Machine-learning estimates, not calculations

formula; symmetry; case; theory; remark; result
monoclinic ordered Hf0.5Zr0.5O2; Pc; Ti–Se defect pair (Ti_Zr–Se_O), atomically ordered alloy; surrogate hybrid DFT (HSE06); -; pair binding energy for (Se_O–Ti_Zr)^+6 formed from Se_O^+6 + Ti_Zr^0 (energy released on pairing) 1.36 eV
TaN; P-6m2; La migration by the vacancy mechanism, WC-type, on Ta's site, paired with a vacancy of Ta; ML-DFT (r2SCAN); -; migration barrier 4.21 eV
monoclinic zirconia; P2_1/c; Cl–Sc defect pair (Cl_i–Sc_Zr); ML-predicted hybrid DFT (HSE06); shallow levels aren't counted; (-2/-1) CTL above the VBM 3.81 eV
monoclinic IGZO; P2/m; Si–Be defect pair (Si_Ga–Be_In), atomically ordered alloy; ML-estimated hybrid DFT (HSE06); shallow levels aren't counted; (+1/+2) CTL above the VBM 0.16 eV
monoclinic HfO2; P21/c; interstitial Li next to interstitial Na; estimated hybrid DFT (HSE06); shallow levels aren't counted; (0/+2) CTL above the VBM 5.06 eV
cubic zinc telluride; F-43m; Mn–Ag defect pair (Mn_Zn–Ag_Zn); ML-predicted hybrid DFT (HSE06); shallow levels aren't counted; (-1/0) CTL above the VBM 0.45 eV
diamond-cubic germanium; -; Va_Ge-mediated Sr_Ge diffusion, -2 charge state; ML-estimated hybrid DFT (HSE06); -; migration barrier 2.02 eV
zinc blende cadmium telluride; -; Sc diffusing interstitially, +1 charge state; surrogate hybrid DFT (HSE06); -; migration barrier 0.92 eV
α-alumina; -; Fe–Ge defect pair (Fe_i–Ge_Al); ML-predicted hybrid DFT (HSE06); -; pair binding energy for neutral pair from neutral constituents (energy released on pairing) 1.17 eV
bixbyite indium oxide; -; Mn diffusing interstitially, +4 charge state; ML-estimated DFT (r2SCAN); -; migration barrier 1.39 eV
rhombohedral lithium tantalate; -; In diffusing interstitially, +3 charge state; surrogate hybrid DFT (HSE06); -; migration barrier 2.11 eV
4H-silicon carbide; -; Mn–Ge defect pair (Mn_i–Ge_Si); ML-estimated hybrid DFT (HSE06); shallow levels aren't counted; (-1/0) CTL below the CBM 0 eV